Read every value below as a machine-learned estimate of what the stated method would give, not as a calculation or measurement. Some random noise has been added.

Result for an extra vanadium atom between lattice sites at the Ge(110) face beneath a layer of TiNiGa (remark: an idealized interface), ML-r2SCAN level, energy of segregation (dopant at the optimal interface site minus dopant in the semiconductor): -3.3 eV.
Turning to Ge occupying one Zn site adjacent to Ta at an interstitial site in zinc-blende ZnS, the ML-HSE06 pair stabilization energy (energy saved by combining two neutral defects into a neutral complex) amounts to 2.96 eV.
For the vacancy-centred SeTeV cluster in Si (remark: all defects neutral), ML-HSE06 gives the total vacancy-dopant binding energy as 5.8 eV.
If ML-HSE06 is used for Si (Fd-3m) containing an interstitial Ag atom attached to a cluster of two Mg substituted next to a vacancy, the resulting incremental binding energy (separate cluster and interstitial minus the combined complex, all neutral) is 3.1 eV.
For the NiAl(110)-on-anti-rutile-type Ti2N(110) interface carrying 4.8 Cl atoms per square nanometre (remark: this method has passed no lab check, and failed one on pairs that react), we find the ML-r2SCAN+rVV10 relaxed separation work to be 0.52 J/m².
According to ML-HSE06, the neutral binding energy (referenced to the two isolated neutral defects, positive if pairing is favoured) for the 1NN complex of O at an interstitial site with the F_Si substitutional defect in SiGe (F-43m) equals 1.8 eV.
The segregation energy (minimum dopant energy over interface sites minus its energy within the semiconductor) for the W_i defect located at the Ge(001)/NiGe boundary (remark: an idealized interface), according to ML-r2SCAN, is -2.8 eV.
[ML-r2SCAN+rVV10] The work of separation after relaxation for Au(111) deposited over S at an areal density of 5.1 nm^-2 on MgWO4(010) (wolframite structure) (remark: this method failed a lab check: a work of adhesion's change between two substrates) is 0.41 J/m².
The ML-r2SCAN prediction for the relaxed work of adhesion of the Sn(100)/anti-anatase-type Mo2N(101) interface after the addition of 7.9e14 atoms/cm² of Al (remark: not checked against measurements) is 1.3 J/m2.
This section concerns the NbIr/Si(110) heterointerface hosting an interstitial Co atom (remark: an idealized interface), whose dopant segregation energy (best interface site relative to the semiconductor interior, negative if the interface is preferred) in ML-r2SCAN is about -2.28 eV.
[ML-r2SCAN] The interface segregation energy (lowest-energy interface site minus semiconductor bulk site) for an interface between Yb and SiGe(110) containing an interstitial vanadium atom (remark: an idealized interface) is -1.6 eV.
With exchange and correlation described by ML-HSE06, the neutral binding energy (referenced to the two isolated neutral defects, positive if pairing is favoured) for a pair of adjacent defects in 3C-SiC comprising Cl on the C sublattice and one Ti atom in an interstitial position is 0.8 eV.
System: a complex of an extra S atom between lattice sites and the Pt interstitial at nearest-neighbour separation in germanium; functional: ML-HSE06; neutral-state binding energy: 0.8 eV.
The entry for one Co atom in place of a host Si atom and Sn at a site normally held by Si on neighbouring sites in SiGe, ordered as zinc blende (the real alloy is random) (remark: all defects neutral) records the ML-HSE06 defect-defect binding energy as about 0.1 eV.
When the V_Ge defect with the O interstitial as its nearest neighbour in rutile GeO2 is treated with ML-HSE06, the complex binding energy (sum of the two neutral formation energies minus that of the neutral pair) is about 4.31 eV.
If ML-HSE06 is used for a single Ta interstitial bound to the vacancy-dopant cluster In3V in Si (Fd-3m), the resulting neutral-interstitial binding energy is about 1.27 eV.
